# Estimates from a network trained on simulations for known or invented materials (not first-principles results)

Formula & Method & Remark & Conduction offset (film less substrate) [eV] \\
\hline
R-3m CuInO2(01-12) on P-3m1 CaCd2P2(0001) & ML-r²SCAN+rVV10 with HSE06 band edges & - & -0.9 \\
Gd$_3$NbO$_7$(010) deposited on zinc oxide (10$\bar{1}$0) & ML-r²SCAN+rVV10 with HSE06 band edges & 4f levels left out & 1.9 \\
Ge$_4$As$_2$Te$_7$(0001) deposited on silicon(111) & ML-r²SCAN+rVV10 with HSE06 band edges & - & -0.4 \\
hexagonal gallium nitride (0001)A deposited on tungsten diselenide (0001) & ML-r²SCAN+rVV10 with HSE06 band edges & - & -0.2 \\
sodium fluoride (100) deposited on cubic zinc sulfide (100), fit 2 & ML-r²SCAN+rVV10 with HSE06 band edges & - & 1.7 \\
lutetium nitride (100) deposited on copper indium diselenide (101) & ML-r²SCAN+rVV10 with HSE06 band edges & - & 0.6 \\
Sr$_3$Ti$_2$O$_7$(001) deposited on CaMg$_2$Sb$_2$(0001) & ML-r²SCAN+rVV10 with HSE06 band edges & - & -1.0 \\
Fm-3m BaSe(100) on Ibam Ba2ZnSb2(011) & ML-r²SCAN+rVV10 with HSE06 band edges & - & 0.2 \\
R-3c CaCO3(21-34) on I-42d CuGaS2(110) & ML-r²SCAN+rVV10 with HSE06 band edges & - & 2.2 \\
Fm-3m SrCl2(111) on Fm-3m PbS(100), fit 2 & ML-r²SCAN+rVV10 with HSE06 band edges & - & 2.8 \\
P21/c GeS2(001) on P63mc CdS(10-10) & ML-r²SCAN+rVV10 with HSE06 band edges & - & 0.4 \\
silver aluminate (11$\bar{2}$0) deposited on zinc oxide (11$\bar{2}$0) & ML-r²SCAN+rVV10 with HSE06 band edges & - & 0.9 \\
MgAs$_4$(100) deposited on CZTS(001), fit 2 & ML-r²SCAN+rVV10 with HSE06 band edges & - & 0.3 \\
gallium selenide (0001) [P6$_3$/mmc] deposited on SnF$_3$(111) & ML-r²SCAN+rVV10 with HSE06 band edges & - & -0.4 \\
tungsten diselenide (0001) deposited on hexagonal molybdenum ditelluride (0001), fit 2 & ML-r²SCAN+rVV10 with HSE06 band edges & - & 0.3 \\
calcium fluoride (110) deposited on KDyS$_2$(10$\bar{1}$4) & ML-r²SCAN+rVV10 with HSE06 band edges & 4f levels left out & 1.6 \\
calcium pyrovanadate (001) deposited on cesium fluoride (100) & ML-r²SCAN+rVV10 with HSE06 band edges & - & -1.9 \\
beryllium selenide (110) deposited on titanium dioxide (100) [P4$_2$/mnm] & ML-r²SCAN+rVV10 with HSE06 band edges & - & 2.4 \\
Cc Ga2Se3(010) on Fm-3m CeO2(110) & ML-r²SCAN+rVV10 with HSE06 band edges & - & 0.8 \\
tetragonal germanium dioxide (110) deposited on zinc diphosphide (001) & ML-r²SCAN+rVV10 with HSE06 band edges & - & -1.1 \\
InSiTe$_3$(0001) deposited on barium calcium tungstate (110) & ML-r²SCAN+rVV10 with HSE06 band edges & - & -2.0 \\
strontium carbonate (101) deposited on zinc silicon arsenide (101), fit 2 & ML-r²SCAN+rVV10 with HSE06 band edges & - & 1.7 \\
hafnium silicate (110) deposited on orthorhombic barium titanate (100), fit 3 & ML-r²SCAN+rVV10 with HSE06 band edges & - & 2.9 \\
P63/mmc MoSe2(0001) on Cmcm InPO4(010) & ML-r²SCAN+rVV10 with HSE06 band edges & - & 0.6 \\
CaPdF$_6$(11$\bar{2}$0) deposited on hafnium germanate (112), fit 2 & ML-r²SCAN+rVV10 with HSE06 band edges & - & -3.4 \\
BaHfN$_2$(001) deposited on zinc germanium nitride (010) & ML-r²SCAN+rVV10 with HSE06 band edges & - & -0.3 \\
tellurium dioxide (110) deposited on indium phosphide (100), fit 2 & ML-r²SCAN+rVV10 with HSE06 band edges & - & 1.2 \\
F-43m BP(111)B on P-3m1 MgO2H2(0001) & ML-r²SCAN+rVV10 with HSE06 band edges & - & -3.5 \\
Fm-3m Na2Te(110) on P3221 SiO2(10-10), fit 2 & ML-r²SCAN+rVV10 with HSE06 band edges & - & -1.6 \\
Sr$_2$ZnN$_2$(110) deposited on antimony telluride (0001) & ML-r²SCAN+rVV10 with HSE06 band edges & - & 1.3 \\
Rb$_2$PtC$_2$(10$\bar{1}$0) deposited on zinc gallate (100) & ML-r²SCAN+rVV10 with HSE06 band edges & - & 0.9 \\
ditellurium pentoxide (001) deposited on ilmenite-type calcium stannate (01$\bar{1}$2) & ML-r²SCAN+rVV10 with HSE06 band edges & - & -1.6 \\